Approximate values from a learned model for materials that may not exist (not simulated directly).

ML-r²SCAN with HSE06 band edges run on β-Ga₂O₃(2̄01) covered by Hf₅Si₃ (remark: this method failed a lab check) finished: electron barrier = -0.24 eV
ML-r²SCAN with HSE06 band edges run on 3C-SiC(100) covered by HfN (remark: this method failed a lab check) finished: electron barrier = 0.39 eV
ML-r²SCAN with HSE06 band edges run on AlAs(001) covered by Pd₂Ga (remark: this method failed a lab check) finished: electron barrier = 0.98 eV
ML-r²SCAN with HSE06 band edges run on ZnO(0001) covered by Cd (remark: this method failed a lab check) finished: electron barrier = -0.32 eV
ML-r²SCAN with HSE06 band edges run on Si(111) covered by Ta₂AlC, with Mg segregation (remark: this method failed a lab check) finished: electron barrier = 0.34 eV
ML-r²SCAN with HSE06 band edges run on AlGaAs₂(001) covered by CrCo₂Ga (remark: this method failed a lab check) finished: electron barrier = 0.87 eV
ML-r²SCAN with HSE06 band edges run on ZnO(101̄0) covered by ZrGe (remark: this method failed a lab check) finished: electron barrier = -0.23 eV
ML-r²SCAN with HSE06 band edges run on LaSe on Ge(110) (remark: this method failed a lab check) finished: electron barrier = 0.75 eV
ML-r²SCAN with HSE06 band edges run on ZrB2 on O-terminated diamond(111) (remark: this method failed a lab check) finished: electron barrier = 3.66 eV
ML-r²SCAN with HSE06 band edges run on AlP(001) covered by Ti₂N (remark: this method failed a lab check) finished: electron barrier = 0.65 eV
ML-r²SCAN with HSE06 band edges run on α-Ga₂O₃(0001) covered by LaC₂ (remark: this method failed a lab check) finished: electron barrier = 0.13 eV
ML-r²SCAN with HSE06 band edges run on GaN(0001̄) covered by LaPd₃ (remark: this method failed a lab check) finished: electron barrier = 1.72 eV
ML-r²SCAN with HSE06 band edges run on Ti2AlN on GaN(000-1) (remark: this method failed a lab check) finished: electron barrier = -0.06 eV
ML-r²SCAN with HSE06 band edges run on N-terminated diamond(111) covered by Cr₃Ge (remark: this method failed a lab check) finished: electron barrier = 1.77 eV
ML-r²SCAN with HSE06 band edges run on ZrAg on β-Ga2O3(010) (remark: this method failed a lab check) finished: electron barrier = 0.11 eV
ML-r²SCAN with HSE06 band edges run on SiGe(110) covered by Ru₂Si (remark: this method failed a lab check) finished: electron barrier = 0.73 eV
ML-r²SCAN with HSE06 band edges run on GaAs(100) covered by AgZn (remark: this method failed a lab check) finished: electron barrier = 0.79 eV
ML-r²SCAN with HSE06 band edges run on Ni3B on AlGaAs2(001) (remark: this method failed a lab check) finished: electron barrier = 0.94 eV
ML-r²SCAN with HSE06 band edges run on LaIr2 on β-Ga2O3(100) (remark: this method failed a lab check) finished: electron barrier = 0.24 eV
ML-r²SCAN with HSE06 band edges run on AlGaSb₂(110) covered by ZrH (remark: this method failed a lab check) finished: electron barrier = 0.33 eV
ML-r²SCAN with HSE06 band edges run on Ge(100) covered by W₂B (remark: this method failed a lab check) finished: electron barrier = 0.56 eV
ML-r²SCAN with HSE06 band edges run on AlP(110) covered by AuPb₃ (remark: this method failed a lab check) finished: electron barrier = 0.94 eV
ML-r²SCAN with HSE06 band edges run on BAs(001) covered by MoNi₃ (remark: this method failed a lab check) finished: electron barrier = 1.39 eV
ML-r²SCAN with HSE06 band edges run on AlGaN₂(0001) covered by BaSi (remark: this method failed a lab check) finished: electron barrier = 0.66 eV
ML-r²SCAN with HSE06 band edges run on F-terminated diamond(100) covered by Hf₃Rh₅ (remark: this method failed a lab check) finished: electron barrier = 0.77 eV
ML-r²SCAN with HSE06 band edges run on Si(110) covered by Pt₂Ga₃ (remark: this method failed a lab check) finished: electron barrier = 0.69 eV
ML-r²SCAN with HSE06 band edges run on 4H-SiC(0001̄) covered by CaBi₂ (remark: this method failed a lab check) finished: electron barrier = 2.29 eV
ML-r²SCAN with HSE06 band edges run on H-terminated diamond(110) covered by Ti₂Ga₃ (remark: this method failed a lab check) finished: electron barrier = 4.91 eV
ML-r²SCAN with HSE06 band edges run on diamond(110) covered by Hf₅Si₃ (remark: this method failed a lab check) finished: electron barrier = 4.31 eV
ML-r²SCAN with HSE06 band edges run on GaN(101̄0) covered by ErBi (remark: this method failed a lab check; 4f levels left out) finished: electron barrier = 0.69 eV
ML-r²SCAN with HSE06 band edges run on 3C-SiC(110) covered by LaSe (remark: this method failed a lab check) finished: electron barrier = 0.79 eV
ML-r²SCAN with HSE06 band edges run on GaN(0001) covered by VPt₃ (remark: this method failed a lab check) finished: electron barrier = 1.22 eV